Task: estimate the ML-r2SCAN+rVV10 with HSE06 band edges result for monolayer MoSi2N4 on TiC(100) (remark: this method failed a lab check).
Answer: electron injection barrier 0.77 eV

Task: estimate the ML-r2SCAN+rVV10 with HSE06 band edges result for monolayer InSe supported on Zn(10-10) (remark: this method failed a lab check).
Answer: electron injection barrier 0.24 eV